Estimated by a model fitted to DFT

At the ML-estimated r²SCAN+rVV10 level, R-3m RbPrSe2(0001) on R-3c Ga2O3(0001) shows a work of separation (WoS) of 0.7 J/m².
According to ML-estimated r²SCAN+rVV10, the NdCd(110)/YbHg(110) interface has a work of separation (WoS) of 2.04 J/m².
According to ML-estimated r²SCAN+rVV10, the Pb(100)/YZn(111) interface has a work of separation (WoS) of 1.79 J/m².
According to ML-estimated r²SCAN+rVV10, the Nb<sub>4</sub>AlC<sub>3</sub>(0001)/MnPd(101) interface has a work of separation (WoS) of 3.77 J/m².